Machine-learning estimates, not calculations

Calculations on the C interstitial directly beside S occupying one O site in polar orthorhombic HfO2 with ML-HSE06 yield a pair binding energy (S_O(0) + C_i(0) → S_O–C_i(0)) of 0.73 eV.
Calculations on the -3 state of the N_C-V_C pair in SiC (4H) with estimated r2SCAN yield a rate-limiting migration barrier of 3.88 eV.